{"formula": "Al(Ta) alloy at 450 K", "xc": "ML-r²SCAN", "ΔG_seg at grain boundaries [eV]": -0.32}
{"formula": "Ca in Pt at 450 K", "xc": "ML-r²SCAN", "ΔG_seg at grain boundaries [eV]": -0.89}
{"formula": "C in W at 400 K", "xc": "ML-r²SCAN", "ΔG_seg at grain boundaries [eV]": -2.82}
{"formula": "Ir(V) alloy at 500 K", "xc": "ML-r²SCAN", "ΔG_seg at grain boundaries [eV]": -0.15}
{"formula": "Pt(Ir) alloy at 650 K", "xc": "ML-r²SCAN", "ΔG_seg at grain boundaries [eV]": 0.05}
{"formula": "Mo(Tl) alloy at 700 K", "xc": "ML-r²SCAN", "ΔG_seg at grain boundaries [eV]": -1.34}
{"formula": "Cl in Ti at 650 K", "xc": "ML-r²SCAN", "ΔG_seg at grain boundaries [eV]": -0.38}
{"formula": "W(S) alloy at 850 K", "xc": "ML-r²SCAN", "ΔG_seg at grain boundaries [eV]": -2.88}
{"formula": "Al(Li) alloy at 550 K", "xc": "ML-r²SCAN", "ΔG_seg at grain boundaries [eV]": -0.22}
{"formula": "Mo(Li) alloy at 400 K", "xc": "ML-r²SCAN", "ΔG_seg at grain boundaries [eV]": -0.60}
{"formula": "Mo in Rh at 700 K", "xc": "ML-r²SCAN", "ΔG_seg at grain boundaries [eV]": -0.16}
{"formula": "Pt(Cd) alloy at 800 K", "xc": "ML-r²SCAN", "ΔG_seg at grain boundaries [eV]": -0.19}
{"formula": "Cu(I) alloy at 750 K", "xc": "ML-r²SCAN", "ΔG_seg at grain boundaries [eV]": -1.27}
{"formula": "Ru in Ni at 800 K", "xc": "ML-r²SCAN", "ΔG_seg at grain boundaries [eV]": -0.23}
{"formula": "Al alloyed with Cl (T = 900 K)", "xc": "ML-r²SCAN", "ΔG_seg at grain boundaries [eV]": -1.38}
{"formula": "Ni(Hf) alloy at 850 K", "xc": "ML-r²SCAN", "ΔG_seg at grain boundaries [eV]": -0.88}
{"formula": "Bi in Ni at 650 K", "xc": "ML-r²SCAN", "ΔG_seg at grain boundaries [eV]": -1.15}
{"formula": "Cu(H) alloy at 900 K", "xc": "ML-r²SCAN", "ΔG_seg at grain boundaries [eV]": -0.19}
{"formula": "Sc in Al at 450 K", "xc": "ML-r²SCAN", "ΔG_seg at grain boundaries [eV]": -0.39}
{"formula": "Mo(Nb) alloy at 800 K", "xc": "ML-r²SCAN", "ΔG_seg at grain boundaries [eV]": -0.11}
{"formula": "Mo(C) alloy at 600 K", "xc": "ML-r²SCAN", "ΔG_seg at grain boundaries [eV]": -2.26}
{"formula": "Rh(Hf) alloy at 750 K", "xc": "ML-r²SCAN", "ΔG_seg at grain boundaries [eV]": -0.33}
{"formula": "Ti(Ir) alloy at 400 K", "xc": "ML-r²SCAN", "ΔG_seg at grain boundaries [eV]": -0.54}
{"formula": "Y in Mo at 650 K", "xc": "ML-r²SCAN", "ΔG_seg at grain boundaries [eV]": -1.43}
{"formula": "Al(Ba) alloy at 400 K", "xc": "ML-r²SCAN", "ΔG_seg at grain boundaries [eV]": -2.27}
{"formula": "F in Mo at 400 K", "xc": "ML-r²SCAN", "ΔG_seg at grain boundaries [eV]": -2.68}
{"formula": "Ir(Tl) alloy at 550 K", "xc": "ML-r²SCAN", "ΔG_seg at grain boundaries [eV]": -1.15}
{"formula": "Pd(Pb) alloy at 600 K", "xc": "ML-r²SCAN", "ΔG_seg at grain boundaries [eV]": -0.34}
{"formula": "Ag(Bi) alloy at 450 K", "xc": "ML-r²SCAN", "ΔG_seg at grain boundaries [eV]": -0.36}
{"formula": "Co(Be) alloy at 600 K", "xc": "ML-r²SCAN", "ΔG_seg at grain boundaries [eV]": -0.32}
{"formula": "Cu(Br) alloy at 500 K", "xc": "ML-r²SCAN", "ΔG_seg at grain boundaries [eV]": -1.15}
{"formula": "Al(Be) alloy at 450 K", "xc": "ML-r²SCAN", "ΔG_seg at grain boundaries [eV]": -0.38}